{"compound": "Ba6In2W3O18(0001) surface", "space_group": "No. 166", "system": "from the bulk band edges", "method": "ML-hybrid DFT (HSE06)", "ionization potential [eV]": 5.84}
{"compound": "P-3m1 MgI2(0001) on Fd-3m Si(100), fit 4", "method": "ML-r²SCAN+rVV10 with HSE06 band edges", "barrier height for holes going from MgI2 to Si [eV]": -1.87}
{"compound": "Ag(001) on Ti-ended CaTiO3(010) (orthorhombic perovskite structure)", "method": "ML-r²SCAN+rVV10 with HSE06 band edges", "barrier height Φ_Bn [eV]": 0.34}
{"compound": "Si0.625Ge0.375/Si0.15625Ge0.84375 on Si0.5Ge0.5(001)", "method": "ML-HSE06 + spin-orbit coupling", "remark": "this method failed a lab check", "barrier height for electrons going from Si0.625Ge0.375 to Si0.15625Ge0.84375 [eV]": 0.31}
{"compound": "Ca2La3Tl3SiRh4", "space_group": "F-43m", "method": "ML-DFT (PBEsol)", "E_f [eV/atom]": -0.52}
{"compound": "WSeO4", "space_group": "Cc", "system": "(010) surface, from the bulk band edges", "method": "ML-hybrid DFT (HSE06)", "ionization potential [eV]": 7.53}
{"compound": "F-43m SiGe(110) on R-3c Al2O3(01-12)", "method": "ML-r²SCAN+rVV10", "remark": "this method failed a lab check", "work of separation W_sep [J m-2]": 1.06}
{"compound": "glassy W63Hf11N26", "method": "ML-DFT (r2SCAN)", "remark": "a learned potential made the glass", "density (d) [g/cm^3]": 16.02}